Sr2ZnS3 (strontium zinc sulfide) (Pnma, no. 62) | ML-DFT (r2SCAN) | electron polaron binding: 60 meV
Tl2Cu2GeS4 (P2/c, no. 13) | ML-DFT (r2SCAN) | electron polaron binding: 25 meV
CsYO2 (cesium yttrium oxide) (R-3m, no. 166) | ML-DFT (r2SCAN) | electron polaron binding: 142 meV
Lu2O2Te (I4/mmm, no. 139) | ML-DFT (r2SCAN) | electron polaron binding: 123 meV